Estimates from a network trained on simulations

ML-hybrid DFT (HSE06) run on Cd2SeS (space group Pmc21) finished: estimated band gap = 1.80 eV
ML-hybrid DFT (HSE06) run on Ag8BaBr6Cl2I2 (space group I-42m) finished: estimated band gap = 2.45 eV
ML-hybrid DFT (HSE06) run on lanthanum sodium magnesium sulfide LaNaMgS3 (space group P21/m) finished: estimated band gap = 2.84 eV
ML-hybrid DFT (HSE06) run on CdI2O2Sr2 (space group P21/c) finished: estimated band gap = 4.04 eV
ML-G0W0 with spin-orbit coupling run on C2La2O7 (space group P42/m) finished: estimated band gap = 7.38 eV
ML-hybrid DFT (HSE06) run on C12H12Br4N2Ir (space group P21) finished: estimated band gap = 2.07 eV
ML-G0W0 with spin-orbit coupling run on Ba4GeI4 (space group I41/acd) finished: estimated band gap = 1.06 eV
ML-hybrid DFT (HSE06) run on silver manganese bromide Ag3Mn2Br8 (space group C2/m) finished: estimated band gap = 0.00 eV
ML-hybrid DFT (HSE06) run on As4B7H3I (space group P21) finished: estimated band gap = 2.75 eV
ML-hybrid DFT (HSE06) run on potassium lanthanum scandium telluride K3LaSc2Te6 (space group C2/m) finished: estimated band gap = 1.83 eV
ML-hybrid DFT (HSE06) run on Br2ClSc (space group P31m) finished: estimated band gap = 4.32 eV
ML-hybrid DFT (HSE06) run on CaGaO5Sb (space group C2/c) finished: estimated band gap = 4.33 eV
ML-DD-RSH-CAM with spin-orbit coupling run on Be14Ge9O31Rb2 (space group Fdd2) finished: estimated band gap = 6.98 eV
ML-G0W0 with spin-orbit coupling run on strontium silver phosphide Sr8AgP5 (space group P21/m) finished: estimated band gap = 1.36 eV
ML-HSEsol run on O8Sn2Te3 (space group R3m) finished: estimated band gap = 3.33 eV
ML-hybrid DFT (HSE06) run on Nb5Se8 (space group C2/m) finished: estimated band gap = 0.00 eV
ML-DD-RSH-CAM run on calcium lanthanum bismuth oxide CaLa2BiO6 (space group R3) finished: estimated band gap = 2.41 eV
ML-hybrid DFT (HSE06) run on sodium lithium thallium bromide Na2LiTlBr4 (space group Cmcm) finished: estimated band gap = 4.65 eV
ML-hybrid DFT (HSE06) run on GdNb3O12Sb2 (space group P1) finished: estimated band gap = 3.70 eV
ML-hybrid DFT (HSE06) run on calcium aluminum niobium oxide CaAlNbO5 (space group C2/c) finished: estimated band gap = 4.81 eV
ML-hybrid DFT (HSE06) run on CdFrLiPo2 (space group I-4m2) finished: estimated band gap = 1.28 eV
ML-hybrid DFT (HSE06) run on lead platinum ruthenium oxide PbPtRuO6 (space group P312) finished: estimated band gap = 0.63 eV
ML-hybrid DFT (HSE06) run on potassium protactinium neptunium oxide K2PaNpO6 (space group P4/mmm) finished: estimated band gap = 2.92 eV
ML-hybrid DFT (HSE06) run on C11H9SbO4 (space group P21) finished: estimated band gap = 3.86 eV